Read every value below as a machine-learned estimate of what the stated method would give, not as a calculation or measurement. Some random noise has been added.

Using estimated HSE06, we find that the pair stabilization energy (energy saved by combining two neutral defects into a neutral complex) for the oxygen adatom next to chlorine occupying one S site in ML WS<sub>2</sub> is 1.5 eV.
Our estimated HSE06 estimate of the E_bind (energy cost of separating the pair) for neutral defects for a W_Zn-B_i pair in cubic zinc telluride is 2.46 eV.
The short answer is that the estimated HSE06 binding energy (positive if they attract) (between neutral defects) for C on O's site next to S on O's site in cubic Y2O3 (Ia-3) is 1.7 eV.
In the case of a defect pair of a F interstitial defect and a N interstitial defect in ZB indium(III) phosphide, the binding energy of the complex (neutral pair from neutral constituents, positive = bound) from estimated HSE06 is 1.0 eV.
The estimated HSE06 number for the pairing energy (neutral defects, energy released on pairing) of the niobium-zirconium pair (Nb_i–Zr_N) in sinoite (disilicon dinitride oxide) is 4.1 eV.
For reference, the estimated HSE06 binding energy (cost of moving the two defects far apart, all species neutral) for the boron-on-W substitution and one ruthenium atom adsorbed on the sheet on neighbouring sites in ML WS<sub>2</sub> is 4.6 eV.
According to estimated HSE06, the pair binding strength (energy by which the neutral pair lies below its separate neutral constituents) for a vacancy on the Se sublattice directly beside the cadmium-on-W substitution in ML WSe<sub>2</sub> equals 1.5 eV.
At the estimated HSE06 level, the binding energy (positive if bound) for neutral pair from neutral constituents for Cd at the Ga position paired with Na in an interstitial position (Cd_Ga–Na_i) in InGaZnO4 (P2/m, an ordered alloy) is about 3.7 eV.
We consider interstitial Cu next to interstitial Nb in HfO2 (Pca21), for which the estimated HSE06 binding energy Eb for neutral defects (energy cost of separating the pair) is 0.25 eV.
